Estimated by a model fitted to DFT

rutile GeO2, nearest-neighbor pair of an extra, interstitial lithium atom and nitrogen at an oxygen site | surrogate HSE06 (remark: shallow levels aren't counted) | +1/0 level relative to the VBM 1.54 eV
Si2N2O (space group Cmc21), Zn_Si substitutional defect directly beside interstitial Cu | ML-estimated HSE06 (remark: shallow levels aren't counted) | -1/-3 level, VBM-referenced 6.08 eV
monoclinic HfO2, nearest-neighbor pair of bromine at an oxygen site and an arsenic atom occupying an oxygen site | estimated HSE06 (remark: shallow levels aren't counted) | +4/+2 thermodynamic level (from VBM) 1.91 eV
wurtzite AlN, complex of a single As atom replacing N and K on the Al sublattice at nearest-neighbour separation | ML-estimated HSE06 (remark: shallow levels aren't counted) | thermodynamic charge transition level (-1/-2) from the valence band 3.06 eV